Estimates from a network trained on simulations for known or invented materials

ML-DFT (r2SCAN) predicts that Eu7LuO12 (Ia-3) has a total integrated IR intensity of 15039 km/mol.

ML-DFT (r2SCAN) predicts that BaRhPdGa₂ (I-4m2, no. 119) has an imaginary part of the interband dielectric function at 5 eV of 4.5.